Surrogate-model predictions

## m-HfO2, N on the O site paired with a Mn_i interstitial
ML-predicted HSE06 results
energy lowering upon pairing, N_O(+2) + Mn_i(+4) → N_O–Mn_i(+6): -0.8 eV

## monoclinic ZrO2, substitutional Ge on the Zr site next to a single Ba atom replacing Zr
ML-HSE06 results
reaction energy gain for Ba_Zr(+1) + Ge_Zr(0) → Ba_Zr–Ge_Zr(+1): 1.41 eV

## wurtzite AlN, W at an Al site beside a Ti atom occupying an Al site
ML-predicted HSE06 results
binding energy (Fermi level at the conduction band's bottom): 0.35 eV

## tetragonal SrTiO3, Ga on Sr's site next to P on O's site
ML-HSE06 results
energy lowering upon pairing, Ga_Sr(-1) + P_O(-1) → Ga_Sr–P_O(-2): 0.7 eV